ML-r2SCAN, quasi-harmonic to first order predicts that Al2La2Ge3 (C2/m, no. 12) has a mean linear thermal expansion coefficient at room temperature from r2SCAN of 11.5 ppm/K.